Learned estimates of DFT results for materials that may not exist

LaNdZnCoNi (space group Cmcm) by ML-r2SCAN meta-GGA (remark: 4f levels left out) → predicted energy band gap 0.00 eV